Estimated by a model fitted to DFT

formula  symmetry  case  functional  remark  result
wurtzite AlN  -  Ti on Al's site next to interstitial H  ML-predicted HSE06  -  neutral binding energy 2.6 eV
o-HfO2  Pca21  Al on Hf's site next to Se on O's site  estimated HSE06  shallow levels aren't counted  E(+5/+3) − E_VBM 1.16 eV
GaAs  F-43m  C_int, q = +2, zinc-blende  estimated HSE06  -  long-range migration barrier 1.1 eV
SiC  P63mc  interstitial W [+3], 4H  surrogate r2SCAN  -  migration barrier 2.26 eV
beta-Ga2O3  C2/m  arsenic at an oxygen site paired with titanium substituting for gallium  ML-predicted HSE06  shallow levels aren't counted  energy of the 0/-1 transition above the valence band top 4.12 eV
wurtzite GaN  -  As on N's site next to Se on N's site  surrogate HSE06  shallow levels aren't counted  +2/+1 level, VBM-referenced 0.29 eV
θ-Al2O3  -  Se on the O site paired with a O vacancy with charge 0  estimated HSE06  -  migration energy 4.4 eV
Sc2O3  Ia-3  F migration by the vacancy mechanism, bixbyite, on O's site, paired with a vacancy of O, charge +1  ML-HSE06  -  hopping barrier for long-range diffusion 2.37 eV
2H-WSe2  P63/mmc  complex of Nb replacing a W atom and Ti substituting for W  ML-estimated HSE06  shallow levels aren't counted  depth of the 0/-1 level below the CBM 1.32 eV
HfZrO4  Pc  Hf on O's site next to Na on Hf's site, an ordered alloy  estimated HSE06  shallow levels aren't counted  thermodynamic charge transition level (-3/-4) from the valence band 5.26 eV
cubic Y2O3  Ia-3  interstitial O next to interstitial vanadium (V, which isn't a vacancy)  estimated HSE06  shallow levels aren't counted  (0/−1) acceptor level above the valence band 4.07 eV
α-quartz SiO2  -  As_Si-Na_Si pair  ML-HSE06  -  energy lowering upon pairing, As_Si(+1) + Na_Si(-1) → As_Si–Na_Si(0) 2.04 eV
silicon  -  Ni atom at an interstitial site next to an extra, interstitial Si atom  estimated HSE06  shallow levels aren't counted  transition level below conduction band (+2/0) 0.65 eV
bixbyite In2O3  -  complex of a single Cu interstitial and interstitial O at nearest-neighbour separation  ML-predicted HSE06  -  binding energy evaluated at mid-gap 0.45 eV
GaP  F-43m  Si_int carrying total charge +4, zinc-blende  surrogate r2SCAN  -  migration enthalpy 2 eV
BN  F-43m  migration of interstitial Pt, zinc-blende, charge +2  surrogate HSE06  -  rate-limiting migration barrier 2.73 eV
wurtzite ZnO  -  vacancy-assisted P on Zn sites (with V_Zn), q = +1  estimated r2SCAN  -  diffusion barrier 2.88 eV
TiO2  I41/amd  I in interstitial configuration [-1], anatase  ML-predicted r2SCAN  -  migration barrier 0.95 eV
rutile GeO2  P42/mnm  complex of a Na_Ge substitution and an extra, interstitial nickel atom  surrogate HSE06  -  fixed-charge binding energy for Na_Ge(-1) + Ni_i(+2) → Na_Ge–Ni_i(+1) 1.98 eV
rhombohedral LaAlO3  R-3c  one Fe atom in place of a host La atom with Zr on the La sublattice as its nearest neighbour  surrogate HSE06  shallow levels aren't counted  +2/+1 thermodynamic level (from VBM) 0.55 eV
monoclinic ZrO2  -  zirconium vacancy paired with a vacancy on the zirconium site  ML-predicted HSE06  shallow levels aren't counted  ε(0/-1) above the valence band maximum 1.71 eV
beta-Si3N4  -  Be at a site normally held by Si as a nearest neighbour of Zr substituting for Si  ML-HSE06  shallow levels aren't counted  E(-1/-2) − E_VBM 1.53 eV
molybdenite (MoS2)  P63/mmc  1NN complex of an extra F atom between lattice sites with substitutional Zr on the Mo site  ML-estimated HSE06  -  charge-conserving binding energy for Zr_Mo(-2) + F_i(-1) + h⁺ → Zr_Mo–F_i(-2) -0.01 eV
diamond  -  Be substituting for C immediately neighbouring a single Fe interstitial  ML-HSE06  shallow levels aren't counted  energy of the +2/+1 transition above the valence band top 0.26 eV